Calculated results with some random noise added

crystal  case  theory  remark  thermodynamic +1/0 level above the valence band [eV]
zinc-blende SiGe  B atom occupying a Si site next to a vacant Ge site, an ordered alloy  approximate HSE06  B_Si–v_Ge(+1) can rearrange into a lower defect; B_Si–v_Ge(0) can rearrange into a lower defect; at or just beyond a band edge in HSE06  0.49